crystal	space group	system	theory	remark	result
Y2RhIr4Ge3	P-4m2	(1 1 1) facet	ML-r2SCAN	-	WF 4.3 eV
orthorhombic SiSe2 (100)/cubic V (110) stack	-	-	ML-r2SCAN+rVV10	this method failed a lab check	work of separation W_sep 2.6 J m⁻²
tetragonal AlInAs2 (100) [zincblende (110)] on an orthorhombic ZrO2 (100) substrate	-	-	ML-r2SCAN+rVV10 with HSE06 band edges	-	valence band offset Ev(AlInAs2) − Ev(ZrO2) 3.7 eV
bilayer MgCl2O4	-	-	ML-r2SCAN+rVV10	this method failed a lab check	ideal work of separation 0.31 J m⁻²
Ba2MgSb2	Ibam	(010) surface	ML-r2SCAN+rVV10	-	IP 3.1 eV
Ca19Al3Ga2Ag7	I-4	(110) surface	an ML model of the study of adsorption in HSE06 (starting from r2SCAN's structures)	-	adsorption energy E_ads of CO calculated with the HSE06 hybrid functional -1.3 eV
SrLaZn4	Imm2	(0 1 0) facet	ML-r2SCAN	-	WF 3.2 eV
Fe3B	P4_2/mmc	(1 0 1) facet	ML-r2SCAN	-	surface formation energy 2.6 J m⁻²
ZrAs on ZnS (001)	-	-	ML-r2SCAN with HSE06 band edges	this method failed a lab check	barrier height ΦBn 1.0 eV
NaTa0.5Nb0.5O3/LaGa0.25Sc0.75O3 on LaGa0.25Sc0.75O3(001)	-	-	an ML model of a dielectric-dependent hybrid + SOC	this method failed a lab check	valence band offset Ev(NaTa0.5Nb0.5O3) − Ev(LaGa0.25Sc0.75O3) 0.1 eV
Na3Ho3Ge2Te6S8	Cc	-	ML-r2SCAN+rVV10	-	K0 32 GPa
amorphous Sr57Si37Ti6 oxynitride with 30% N	-	-	ML-r2SCAN	a learned potential made the glass	formation energy E_f -2.6 eV atom⁻¹
Sr2Pd3Bi4	Fmmm	-	ML-r2SCAN+rVV10	-	ΔHf -0.6 eV atom⁻¹
3C-Ag	-	Ge at infinite dilution	ML-r2SCAN	-	dissolution energy from the elemental solute 0.5 eV
YCuTeSe	P21/c	neutral Cu vacancy, Cu-rich	ML-r2SCAN+rVV10	-	formation energy E_f 0.0 eV
AgRu(SO4)2	C2/m	-	ML-r2SCAN and HSE06	-	optical permittivity ε_opt 3.2
bilayer NbOsS4	-	-	ML-r2SCAN+rVV10	this method failed a lab check	ideal work of separation 0.37 J m⁻²
C8H5LiO4	C2	-	ML-r2SCAN+rVV10	-	hole effective mass 6 mₑ
KGdTe2	R-3m	-	ML-r2SCAN+rVV10	-	K0 32 GPa
C6H6BFO2	P2_1/c	F self-interstitial (F_i), in the growth that favours it most	ML-r2SCAN with HSE06 band edges	further charges may be stable	defect formation energy E^f for a mid-gap Fermi level 1.8 eV
Sn(100) on AlPO4(10−12) (berlinite structure)	-	-	ML-r2SCAN+rVV10 with HSE06 band edges	-	barrier height ΦBn 2.7 eV
SrAu2O4	I41/a	(130) surface, from the bulk band edges	ML-HSE06	-	IP 6.8 eV
NbRuRhGa	F-43m	-	ML-r2SCAN	-	ΔHf -0.5 eV atom⁻¹
KFeGe2O6	I41/a	neutral O vacancy, O-rich	ML-r2SCAN+U	-	formation energy E_f 3.4 eV
dolomite-type MgSn(BO3)2	-	substitutional N on the O site (NO)	ML-r2SCAN with HSE06 band edges	further charges may be stable	acceptor ionization energy (-1/0) 3.3 eV
YRh2 on F-terminated diamond(110)	-	-	ML-r2SCAN with HSE06 band edges	this method failed a lab check	barrier height ΦBn 0.8 eV
γ-Pd2Zn11	-	Pd–Zn antisite pair, charge: 0	ML-r2SCAN	-	close anti-site pair energy 0.3 eV
NiAl(110) on TiSi2(001) (C54 structure)	-	-	ML-r2SCAN+rVV10	this method failed a lab check	work of separation W_sep 3.1 J m⁻²
In(101) on SnO2(101) (rutile structure)	-	-	ML-r2SCAN+rVV10	this method failed a lab check	work of separation W_sep 1.4 J m⁻²
SrPbCl4	C2/m	-	ML-r2SCAN+rVV10	-	hole effective mass 1.7 mₑ
CaZr2S5	P4/mmm	-	ML-r2SCAN	-	ΔHf -1.8 eV atom⁻¹
CoMg2BO4	I-42m	-	ML-r2SCAN+rVV10	-	K0 166 GPa